Neural-network predictions for possibly hypothetical materials

We ran ML-DFT (r2SCAN) on the amorphous SiO2/HfO2 interface modified by an oxide layer of 75 at.% Tl and 25 at.% Sr on a cation basis (remark: a learned potential made the glass; this method failed a lab check; the HfO2 is largely crystalline) and found that its ΔV_th is -1.179 V.
When Sc6PdS4 [Cmcm] is calculated with ML-DFT (r2SCAN) (remark: without LO-TO splitting), the highest phonon wavenumber at q = 0 (without LO–TO splitting) is 363 cm-1.
When Al4In4Ho3 [C2/m] is calculated with ML-DFT (r2SCAN), the bare plasma frequency ω_pl is 3.60 eV.
When Ga6Sb3Ir2Os2Pd27 [R3m] is calculated with ML-DFT (r2SCAN), the bare plasma frequency ω_pl is 2.51 eV.